Approximate values from a learned model (not calculations):

Crystal & Space group & Case & Functional & Result \\
\hline
Ca₂CuB & R3m, No. 160 & - & ML-r2SCAN+rVV10 & 700–1350 nm absorption cross section per volume of a sphere in water in the small-particle limit 6.47 μm²/μm³ \\
Ta$_{4}$Ir$_{5}$Sb$_{5}$ & I$\bar{4}$ & - & ML-r²SCAN & (k_t²)_max 0.27 % \\
Ra$_{4}$MnMoO$_{8}$ & P2$_{1}$/c & - & ML-r2SCAN+U & predicted minimum vertical gap between the valence and conduction bands 1.52 eV \\
SrMgSiS$_{4}$ & P2$_{1}$/m & - & ML-r²SCAN & energy separation between the two lowest conduction bands 0.52 eV \\
Li$_{6}$TaNbS$_{8}$ & P$\bar{4}$m2 & - & ML-r²SCAN & ε$_{ion}$ 1.51 \\
Rb$_{9}$SbPo$_{3}$ & P4/mmm & - & ML-r2SCAN+rVV10 & predicted minimum vertical gap between the valence and conduction bands 0.67 eV \\
MgRhTaGa & Pmmm & - & ML-r²SCAN & interband contribution to ε$_{2}$ at 3 eV 14.1 \\
NbRu3W4O16 & Imm2 & - & ML-r2SCAN+U & imaginary relative permittivity (2nk) at 633 nm 4.5 \\
La$_{2}$Ni$_{2}$Sn$_{3}$ & C2/m & - & ML-r²SCAN & smallest principal value of unscreened ħω_p 2.97 eV \\
Sn$_{8}$NS$_{4}$ & R$\bar{3}$m & - & ML-r²SCAN & reflectance at 633 nm 51.5 % \\
Ta$_{5}$Sb$_{3}$Te$_{2}$As$_{2}$S$_{3}$ & P2/m & - & ML-r²SCAN & electronic DOS g(E$_{F}$) 0.264 per eV per atom \\
Fe$_{8}$CuPt$_{7}$Au$_{8}$ & I4mm & - & ML-r²SCAN & interband contribution to ε$_{2}$ at 3 eV 12.9 \\
N$_{6}$H$_{2}$O$_{2}$I$_{4}$ & P2$_{1}$/c & - & ML-r2SCAN+rVV10 & Debye characteristic temperature 161 K \\
Cu$_{2}$Bi$_{2}$O$_{5}$ & P2$_{1}$/m & (1 0 $\bar{1}$) face, from the bulk band edges & ML-HSE & CBM depth below vacuum 3.18 eV \\
ScGaMo$_{2}$O$_{8}$ & P$\bar{3}$m1 & - & ML-r2SCAN+U & elastic tensor component C$_{33}$ 40 GPa \\
platinum(111) coating on nickel germanide (111) & - & - & ML-r2SCAN+rVV10 & separation between the metal and substrate slabs 1.86 angstrom \\